compound	space group	system	method	remark	result
F-43m InSb(110) on Pnma LaFeO3(110)	-	-	ML-r2SCAN+rVV10 with HSE06 band edges	-	VBO (InSb − LaFeO3) 2.34 eV
a-Al2O3 with a Re3Sr metal gate, interfacial oxygen 2 nm⁻²	-	-	ML-r2SCAN	a learned potential made the glass	unrelaxed interfacial separation energy per unit area 2.15 J m⁻²
Ga2TiO2	Cm	-	ML-r2SCAN	-	plasma frequency 4.33 eV
ZrAg (112) surface	Cmcm	-	ML-r2SCAN	-	workfunction 3.91 eV
GaSb/Al0.75Ga0.25As0.0625Sb0.9375 on InP(110)	-	-	ML-HSE06 + SOC	this method failed a lab check	CBO (Al0.75Ga0.25As0.0625Sb0.9375 − GaSb) 0.00 eV
amorphous Si53Al38Ti9 oxynitride with 7% N	-	-	an ML model of a learned potential	-	density 2.54 g/cm^3
N in Au at 450 K	-	-	ML-r2SCAN	-	Gibbs free energy of grain boundary segregation -0.36 eV
Zn0.625Cd0.375Se/GaAs0.75Sb0.25 on InP(001)	-	-	ML-HSE06 + SOC	this method failed a lab check	CBO (GaAs0.75Sb0.25 − Zn0.625Cd0.375Se) -0.03 eV
K2MgGeTe4	I-42m	-	ML-r2SCAN+rVV10	-	estimated energy gap 0.94 eV
BaSi7Sb10	P1	-	ML-r2SCAN	-	valence-band hole effective mass 0.54 mₑ
SrMn8H6F18 (010) surface	P21	from the bulk band edges	ML-r2SCAN+U	-	ionization potential (IP) 5.76 eV
amorphous Zr44Ge34Cr22 oxide	-	-	ML-r2SCAN+rVV10	a learned potential made the glass	modulus of elasticity in tension 87 GPa
interface of BaSnO3 with PbTiO3, (001) orientation, at the in-plane lattice constant of NdGaO3	-	-	an ML model of a dielectric-dependent hybrid + SOC	this method failed a lab check	VBO (BaSnO3 − PbTiO3) -1.82 eV
Fr4CuPdBiP3	R32	-	ML-r2SCAN	-	estimated energy gap 0.35 eV
Ti5Ge3 on InAlP2(110)	-	-	ML-r2SCAN	-	interfacial energy γ 0.31 J m⁻²
monolayer PdS2 on Ir(111)	-	-	ML-r2SCAN+rVV10 with HSE06 band edges	this method failed a lab check	n-type Schottky barrier 0.75 eV
interface of AlAs1−xPx (x = 0.3125) with GaAs1−xPx (x = 0.625), (001) orientation, at the in-plane lattice constant of GaAs	-	-	ML-HSE06 + SOC	this method failed a lab check	VBO (AlAs0.6875P0.3125 − GaAs0.375P0.625) -0.52 eV
Zr2Ir2Au	Cmcm	(010) surface	ML-r2SCAN	-	workfunction 4.50 eV
Ti3NiIr2Ga3	P-62m	-	ML-r2SCAN	-	bulk elastic modulus 191 GPa
NbCr2 on β-Ga2O3(-201)	-	-	ML-r2SCAN	-	interfacial energy γ -1.11 J m⁻²
Pt13Te2 (010) surface	P-1	-	ML-RPBE	-	*OOH adsorption energy ΔE from RPBE 4.09 eV
NbB on 3C-SiC(110)	-	-	ML-r2SCAN with HSE06 band edges	this method failed a lab check	n-type Schottky barrier 0.57 eV
Cd2SnSiAs4	I-4	-	ML-r2SCAN	-	high-frequency dielectric constant ε∞ (r2SCAN) 12.6
Mg2SnSiAs4	P-3c1	-	ML-r2SCAN	-	isotope-pure κph at room temperature, averaged over directions (BTE, r2SCAN) 4.4 W/mK